Estimates for ideal, clean interfaces

Formula; Functional; Remark; Work of separation [J/m²]
GdSb(100)/TiO2(100) (P42/mnm); ML-estimated r2SCAN+rVV10; this method failed a lab check: work of separation; 1.32
Pbcn BiVO4(010) on R-3 ZnPdF6(01-12); ML-estimated r2SCAN+rVV10; -; 0.71
CuBS2(101)/MgTe2(100); ML-estimated r2SCAN+rVV10; -; 0.69
LaSe(100)/SnO2(100); ML-estimated r2SCAN+rVV10; this method failed a lab check: work of separation; 2.53
ScGe2(021)/MgI2(01-11); ML-estimated r2SCAN+rVV10; this method failed a lab check: work of separation; 0.47
ZnGa2O4(110)/LaScO3(001); ML-estimated r2SCAN+rVV10; -; 2.66
Fm-3m Rh(110) on C2/m Nb6C5(11-1); ML-estimated r2SCAN+rVV10; -; 4.4
PtAl(100)/TiN(100); ML-estimated r2SCAN+rVV10; -; 1.68
K2PtCl6(110)/GdVO4(100); ML-estimated r2SCAN+rVV10; -; 0.32
K2SiF6(111)/AgLaOS(001); ML-estimated r2SCAN+rVV10; -; 0.39
Fe(100)/AgScSe2(0001); ML-estimated r2SCAN+rVV10; this method failed a lab check: work of separation; 1.3
Cmcm Pd3S(001) on Fd-3m LaRh2(110); ML-estimated r2SCAN+rVV10; -; 3.72
Bi3Se4(0001)/PdCoO2(0001); ML-estimated r2SCAN+rVV10; -; 2.62
YSi(001)/CoAl(110); ML-estimated r2SCAN+rVV10; -; 2.71
CuPd(110) deposited on sinoite-type Si2N2O(110); ML-estimated r2SCAN+rVV10; this method failed its lab check; 1.88
Nb3B2(100)/NiSi2(110); ML-estimated r2SCAN+rVV10; -; 3.49
TbZn(100)/BaNb4O6(001); ML-estimated r2SCAN+rVV10; -; 2.42
Fd-3m ScNi2(110) on P42/mnm TaO2(110); ML-estimated r2SCAN+rVV10; -; 3
LaTaO4(001)/rhombohedral LaAlO3(10-14); ML-estimated r2SCAN+rVV10; -; 1.78
SmRh(100)/ScAl3(111); ML-estimated r2SCAN+rVV10; -; 3.79
t-HfO2(101)/ZnSe2(110); ML-estimated r2SCAN+rVV10; -; 0.68
Im-3m Na(110) on Fm-3m YSb(100); ML-estimated r2SCAN+rVV10; -; 0.65
SiTe2(0001)/cubic ZnS(110); ML-estimated r2SCAN+rVV10; this method failed a lab check: work of separation; 0.2
Ni3Sn4(100)/BaS3(001); ML-estimated r2SCAN+rVV10; this method failed a lab check: work of separation; 1.51